Estimates, from a fitted model

Table. ML-estimated volume per atom [Å³].
K₂Na₂La₄Ta₂O₁₃: 15.66
Zr₀.₉₂Ti₀.₀₈ClO₀.₄₃: 19.68
LaBSO₆: 11.93
LaIn₃B₄Pt₂O₁₆: 11.17
K₂P₂HNO₇: 14.14
MgFe2.7Ni0.3P3O13: 11.39
Sn5Ge16Pd10: 18.01
Ca₇Fe₆CuF₃₄: 13.83
TbH₂BrO₂: 13.02
KSb₃Br₄F₁₂: 21.2
CoCuTe₂: 20.2
PdMnO₂: 11.77
Gd0.05Sm0.95OBr: 20.4
GaPdAs₂Br₄: 28.6
RbNa2LaO3: 17.53
CsScP4O12: 14.80